crystal & symmetry & method & remark & result \\
\hline
Fe2Nb & Cmcm & ML-r2SCAN, quasi-harmonic to first order & - & direction-averaged linear expansion coefficient αL(300 K) computed with the r2SCAN functional 8.3 ×10⁻⁶ K⁻¹ \\
SrZrO3/KNbO3 interface grown on Ba0.5Ca0.5Hf0.25Sn0.75O3(001) & - & an ML model of a dielectric-dependent hybrid with spin–orbit coupling & this method failed a lab check & conduction band step from SrZrO3 to KNbO3 -2.50 eV \\